{"formula": "Ge2 K6 O7", "sg": "P2_1/c, No. 14", "case": "T/K = 300", "xc": "ML-r2SCAN meta-GGA", "median group velocity of heat-carrying phonons [km/s]": 2.3}